Compound & Symmetry & System & Method & Remark & (1+/0) charge transition level above the VBM [eV] \\
\hline
AgHg$_{2}$BS$_{4}$ & Pmn2$_{1}$, #31 & H$_{i}$ center & ML-HSE06 & further charges may be stable & 1.61 \\
CH4N3Rb & Pnma & interstitial N & ML-HSE06 & further charges may be stable & 1.41 \\